Neural-network predictions for possibly hypothetical materials.

ML-HSE06 + SOC predicts that In0.1875Al0.125Ga0.6875As/GaAs, (001) orientation, at the in-plane lattice constant of InP (remark: this method failed a lab check) has an electron barrier from the first layer into the second of 0.01 eV.

ML-HSE06 + SOC predicts that Cd0.9375Zn0.0625Te/MgTe, (110) orientation, at the in-plane lattice constant of CdTe (remark: this method failed a lab check) has an electron barrier from the first layer into the second of 0.95 eV.